Machine-learning estimates, not calculations

{"compound": "hexagonal SiC", "space_group": "P63mc", "system": "diffusion of the Cd_{Si}-Vac_{Si} complex, 4H, -2 charge state", "method": "ML-r2SCAN", "migration barrier [eV]": 3.44}
{"compound": "monoclinic HfO2", "space_group": "P21/c", "system": "interstitial Ag diffusion, monoclinic, neutral", "method": "estimated r2SCAN", "migration barrier [eV]": 2.07}
{"compound": "rhombohedral AlLaO3", "space_group": "R-3c", "system": "interstitial Mn diffusion, rhombohedral, neutral", "method": "ML-predicted HSE06", "migration barrier [eV]": 1.43}
{"compound": "MgO", "system": "interstitial Pt diffusion, +2 charge state", "method": "surrogate r2SCAN", "migration barrier [eV]": 1.26}
{"compound": "InGaAs2", "space_group": "P-4m2", "system": "H migration by the interstitial mechanism, ordered zinc-blende, charge -1", "method": "ML-predicted r2SCAN", "migration barrier [eV]": 0.72}
{"compound": "GaP", "system": "interstitial Ag diffusion, +2 charge state", "method": "estimated HSE06", "migration barrier [eV]": 0.64}
{"compound": "cubic C", "space_group": "Fd-3m", "system": "diffusion of the O_{C}-Vac_{C} complex, diamond-cubic, -2 charge state", "method": "surrogate HSE06", "migration barrier [eV]": 6.19}
{"compound": "ZnTe", "space_group": "F-43m", "system": "W migration by the interstitial mechanism, zinc-blende, charge +1", "method": "surrogate r2SCAN", "migration barrier [eV]": 1.1}
{"compound": "monoclinic Al2O3", "space_group": "C2/m", "system": "interstitial N diffusion, θ-phase, +1 charge state", "method": "ML-r2SCAN", "migration barrier [eV]": 1.54}
{"compound": "tetragonal HfSiO4", "space_group": "I41/amd", "system": "interstitial Mn diffusion, zircon-type, +3 charge state", "method": "estimated r2SCAN", "migration barrier [eV]": 0.65}
{"compound": "AlAs", "system": "interstitial Sn diffusion, +4 charge state", "method": "ML-HSE06", "migration barrier [eV]": 2.21}
{"compound": "In2O3", "space_group": "Ia-3", "system": "N migration by the interstitial mechanism, bixbyite, charge +1", "method": "surrogate HSE06", "migration barrier [eV]": 1.9}
{"compound": "orthorhombic Si2N2O", "space_group": "Cmc21", "system": "interstitial Ga diffusion, orthorhombic, neutral", "method": "surrogate r2SCAN", "migration barrier [eV]": 0.67}
{"compound": "tetragonal ZrO2", "space_group": "P42/nmc", "system": "interstitial In diffusion, tetragonal, +3 charge state", "method": "ML-r2SCAN", "migration barrier [eV]": 2.17}